Estimates, from a fitted model

# ML-estimated work function [electron volts]; ML-estimated volume per atom [Å^3]; ML-estimated thermal conductivity k [W/(cm K)]; ML-estimated Hill shear modulus [GPa]; ML-estimated Young's modulus [gigapascals]
YBe2TeBr5 4.93 29.0 0.0130 9 22.8
Nd2CsSn 1.75 39.7 0.0095 12 30.2
Y2Te3 4.56 33.5 0.0169 22 55
Cs2SeI6 5.05 42.6 0.00416 5.7 14.6
Ta2Si 4.30 16.02 0.241 130 322
Ta0.8Mo1.26S3 4.95 17.29 0.0405 59 146
RbSi8 3.48 19.93 0.146 52 128
Si2Ir (#225) 4.94 15.00 0.440 46 124